Sc4TiS8 in R-3m by ML-r2SCAN+rVV10 => E_form -2.0 eV per atom
RbPO2(IO3)2 in Pmc21 by ML-r²SCAN (remark: without LO-TO splitting) => highest-frequency Γ mode without LO–TO splitting 1105 cm⁻¹
magnesium molybdate in P2/c, hydrogen interstitial (H_i) by ML-r2SCAN with HSE06 band edges (remark: further charges may be stable) => trap level Et − Ev (+/0) 3.2 eV
LaPt4P6 in Immm by ML-r²SCAN => plasma frequency ωp 2.6 eV
TaCrCu in Imma by ML-r²SCAN => plasma frequency ωp 2.8 eV
Au (111) on top of Y2SiO5 (001) by ML-r2SCAN+rVV10 (remark: this method failed a lab check) => interfacial cleavage energy 0.8 J m⁻²
Y2ScV9O27 in P21, (100) slab, from the bulk band edges by ML-HSE06 => IP 9.6 eV
1L-WS2 in contact with Cu (110) by ML-r2SCAN+rVV10 => ideal work of separation (unrelaxed) 1.0 J m⁻²
Nd2GeO5 in P21/c by ML-r²SCAN => valence-band hole effective mass 4 m_0
ZrPd2Cd in Fm-3m, neutral palladium vacancy defect (v_Pd), Pd-rich chemical potentials by ML-r²SCAN => defect formation energy 1.5 eV
HfPd4Ga4 in Pc by ML-HSE06 => estimated E_gap 0.0 eV
Ca2LaAu3 in Cmmm by ML-r²SCAN => plasma frequency ωp 4.8 eV